Estimates for ideal, clean interfaces

Cu3Au(111)/ZnF2(100) interface by estimated r²SCAN+rVV10 (remark: this method has passed no lab check, and failed one on pairs that react) → work of separation 0.6 J/m²
YPt2(111)/InSb(111)A junction by estimated r²SCAN+rVV10 (remark: this method failed a lab check: work of separation) → work of separation 2.2 J/m²
Mn3Ga(001)/NdPt2(110) junction by estimated r²SCAN+rVV10 → work of separation 3.4 J/m²
Be(0001) on Si2N2O(110) (sinoite structure) by estimated r²SCAN+rVV10 (remark: this method failed its lab check) → work of separation 1.6 J/m²
Ir(001)/V-terminated SrVO3(001) interface by estimated r²SCAN+rVV10 (remark: this method has passed no lab check, and failed one on pairs that react) → work of separation 2.2 J/m²
Pm-3m Ni3Ge(111) on C2/c BiO2(100) by estimated r²SCAN+rVV10 (remark: this method failed a lab check: work of separation) → work of separation 1.1 J/m²
Pm-3m YPt3(110) on P63/mmc WSe2(0001) by estimated r²SCAN+rVV10 (remark: this method failed a lab check: work of separation) → work of separation 1.5 J/m²
Ac(100)/Ni2Si(100) junction by estimated r²SCAN+rVV10 → work of separation 3.1 J/m²
F-43m NbFeSb(100) on Pnnm CaCl2(010) by estimated r²SCAN+rVV10 → work of separation 0.7 J/m²
HfC(100)/PtIn2(111) junction by estimated r²SCAN+rVV10 → work of separation 1.3 J/m²
LaCu2(10-11)/FeAs2(001) junction by estimated r²SCAN+rVV10 (remark: this method failed a lab check: work of separation) → work of separation 2.7 J/m²
Im-3m Fe(110) on P4/mmm NbRu(111) by estimated r²SCAN+rVV10 → work of separation 4.5 J/m²
HfIr3(111)/Fe4N(111) junction by estimated r²SCAN+rVV10 → work of separation 5.7 J/m²
MgB2(10-10)/KCl(100) junction by estimated r²SCAN+rVV10 (remark: this method failed a lab check: work of separation) → work of separation 0.5 J/m²
Bi4Se3(0001)/AuSn(0001) junction by estimated r²SCAN+rVV10 → work of separation 1 J/m²
P42/mnm MoO2(001) on I41/amd WB(001) by estimated r²SCAN+rVV10 → work of separation 2.1 J/m²